Estimates from a network trained on simulations for known or invented materials

compound; symmetry; case; theory; remark; result
film of P4̄m2 HgCdTe₂(100) [zincblende (110)] on P3̄m1 SrMg₂As₂(0001), coincidence cell 2; -; -; ML-r2SCAN+rVV10; this method failed a lab check; ideal work of separation (W_sep) 0.53 J m⁻²
Pd₂Cu₂Hg₃Au(110) surface; I4̄2d; -; ML-RPBE; -; O adsorption energy (RPBE) 2.04 eV
P-6m2 TaN(10-10) on Fd-3m ZnCr2O4(100); -; -; ML-r2SCAN+rVV10; this method failed a lab check; ideal work of separation (W_sep) 1.68 J m⁻²
ZnS₁₋ₓTeₓ (x = 0.9375)/In₀.₃₇₅Ga₀.₆₂₅As₀.₅Sb₀.₅ interface, (001) orientation, at the in-plane lattice constant of GaAs; -; -; ML-HSE06 + SOC; this method failed a lab check; valence band offset ΔEv (positive if lower in the second layer) -0.51 eV
TiFe₇; Im3̄m; -; ML-r2SCAN; -; αV/3 at room temperature 10.9 ppm/°C
Sc₃N; I4/mmm; -; ML-r2SCAN; -; electrical resistivity at 300 K 46.0 μΩ·cm
Ni₂MnSn; Fm3̄m; -; ML-r2SCAN; -; formation enthalpy -0.24 eV per atom
In₀.₃₁₂₅Al₀.₆₈₇₅As₀.₈₇₅Sb₀.₁₂₅/InₓAl₁₋ₓAs (x = 0.3125) interface, (001) orientation, at the in-plane lattice constant of InP; -; -; ML-HSE06 + SOC; this method failed a lab check; conduction band offset ΔEc (positive if lower in the first layer) 0.03 eV
MnGaAl₃(011̄2) surface; R3̄m; -; ML-RPBE; -; COOH adsorption energy (RPBE) -0.92 eV
amorphous Co–B–P (51 at.% Co, 27 at.% B and 22 at.% P); -; -; ML-r2SCAN; a learned potential made the glass; E_form -0.15 eV per atom
film of Pm3̄m LaZn(110) on P3̄1c Ti₆O(0001); -; -; ML-r2SCAN+rVV10; this method failed a lab check; ideal work of separation (W_sep) 2.85 J m⁻²
URu₂Hf₂C; I4/mmm; -; ML-r2SCAN; -; elastic shear modulus 72 GPa
HfW₂–6H-SiC(0001) interface; -; -; ML-r2SCAN with HSE06 band edges; this method failed a lab check; barrier height ΦBn 0.86 eV
amorphous Si-Ba-O-N (cation ratio Si:Ba = 97:3, N/(N+O) = 0.42); -; -; ML-r2SCAN; a learned potential made the glass; DC dielectric constant 6.12
SrIr₂Al₁₀(100) surface; Cmcm; -; ML-r2SCAN; -; E_vac − EF 4.00 eV
solid solution of nitrogen in platinum at a temperature of 650 K; -; -; ML-r2SCAN; -; segregation free energy at grain boundaries (ΔF_seg) -0.36 eV
In₁₀Te₉S₆; Pmmn; -; ML-r2SCAN; -; αV/3 at room temperature 9.5 ppm/°C
HfIr₃–InGaAs₂(110) interface; -; -; ML-r2SCAN; -; areal energy density of the interface 0.85 J m⁻²
LaAg2(SeO4)4; C2/m; (100) surface, from the bulk band edges; ML-HSE06; -; ionization potential (IP) 8.99 eV
IrCdAl; Pmmm; -; ML-r2SCAN; -; bulk modulus 138 GPa
SrPd₂In(111) surface; Pmmn; -; ML-r2SCAN; -; E_vac − EF 3.32 eV
CuFeAlO₄(012) surface; P2₁; from the bulk band edges; ML-HSE06; -; ionization potential (IP) 7.22 eV
MgCo3O4; Cm; (31-3) surface, from the bulk band edges; ML-HSE06; -; ionization potential (IP) 5.54 eV
BaZn₂(CO₃)₂F₂(111) surface; Cmcm; from the bulk band edges; ML-r2SCAN; -; ionization potential (IP) 6.72 eV
InBiP₂(112) surface; P4̄m2; -; ML-r2SCAN+rVV10; -; ionization potential (IP) 4.83 eV
CsPaTeO6; Imma; (010) surface, from the bulk band edges; ML-HSE06; -; ionization potential (IP) 6.94 eV
film of P6₃/mmc Na₃As(0001) on F4̄3m BAs(110); -; -; ML-r2SCAN+rVV10; this method failed a lab check; ideal work of separation (W_sep) 0.49 J m⁻²
Bi₄AsAu; Imma; -; ML-r2SCAN+rVV10; -; elastic shear modulus 15.3 GPa
In0.5625Al0.125Ga0.3125As/In0.875Al0.125As0.9375P0.0625 on InAs(001); -; -; ML-HSE06 + SOC; this method failed a lab check; conduction band offset ΔEc (positive if lower in the first layer) 0.00 eV
IrO₂–c-BN(001) interface; -; -; ML-r2SCAN with HSE06 band edges; this method failed a lab check; barrier height ΦBn 4.35 eV
CoFe₆GaO₁₂; P2/m; temperature: 300; ML-r2SCAN; -; average lattice thermal conductivity κL at room temperature without isotope scattering (Boltzmann transport equation, r2SCAN) 15.4 W/m-K
Na2PdSe2; Cmc21; -; ML-r2SCAN; -; ε(0) 12.2